Output of a DFT surrogate for real and hypothetical materials

Task: estimate the ML-r²SCAN result for the Sr-Mg-Pd-Ga compound SrMgPd2Ga (I-4m2).
Answer: intensity reflection coefficient at 633 nm 73.0 %

Q: What does ML-r²SCAN give for SrAuAlSe3 (strontium gold aluminum selenide) (P21/m)?
A: The elastic anisotropy (universal index) is 1.49.